Approximate values from a learned model for possibly hypothetical materials.

Compound  Method  φBn [eV]
Ag(111)/K-terminated KMgF3(001) (cubic perovskite type) interface  ML-r2SCAN+rVV10 with HSE06 band edges  5.52
Au(111)/YVO4(100) (zircon type) interface  ML-r2SCAN+rVV10 with HSE06 band edges  0.74